ML-r²SCAN gives Fe₄Ga₂In (R-3m, #166) a perceptual lightness L* of 78.2.

ML-r²SCAN gives PuOSe (P4/nmm, #129) a perceptual lightness L* of 62.6.

ML-r²SCAN gives LiInSn₃ (C2/m, #12) a perceptual lightness L* of 89.9.

ML-r²SCAN gives Sc₂PtCu₂ (Immm, #71) a perceptual lightness L* of 75.1.